Predictions of a model fitted to DFT for possibly hypothetical materials.

* YSi(111)/Cu(111) interface: ML-r2SCAN+rVV10 (remark: this method failed a lab check) work of separation 2.5 J/m²
* LaGaO₃(010)/Pd(111) interface: ML-r2SCAN+rVV10 (remark: this method failed a lab check) work of separation 2.0 J/m²
* C-terminated MoC(0001)/Pb(111) interface: ML-r2SCAN+rVV10 (remark: this method failed a lab check) work of separation 2.3 J/m²
* ZnTiO₃(0001)/Tl(0001) interface: ML-r2SCAN+rVV10 (remark: this method failed a lab check) work of separation 0.7 J/m²